Neural-network predictions for materials that may not exist (not first-principles results).

ML-r²SCAN predicts that the HfSiO4–largely disordered Tl interface (remark: a learned potential made the glass; this method failed a lab check) has a WF_eff of 4.01 eV.